Estimates, from a fitted model

Columns: ML-estimated formation enthalpy [eV/atom]; ML-estimated bulk modulus K [GPa]
Mn₂Ni: -0.13 100
Cs₂PbBr₆ (Fm3̄m, no. 225): -1.4 11
SrH2S2: -1.1 21
Yb₂Hf₂O₇: -3.8 190
Ta₃SiBr₉: -1.0 24
Sr10CrTe3O22: -2.6 110
Ca₄Cu₈GeSb₄O₂₀: -1.7 100
TeBr: -0.25 16
Cs₃NdF₆: -3.5 28
Na₃MoN₃: -0.47 50
Ca2Sb2Se7 (Fd-3m): -0.9 38
Mo₂O₆W: -2.1 240
Ba₁₅Pb₄: -0.42 15
Fe₃Ba₅F₁₉: -3.5 50
KCs₂TbBr₆: -2.2 14
LiGaBr₄: -1.3 14
Ba₅Sb₄: -1.2 32
RbGe₂F₉: -2.8 15
H₅C₅BrN₄: 0.19 9
TlCeF₄: -3.6 52
SmO₂: -3.3 170
ONi3: -0.45 180
Cr2InGaSb4: -0.13 62
CaAlGeO₄F: -3.1 120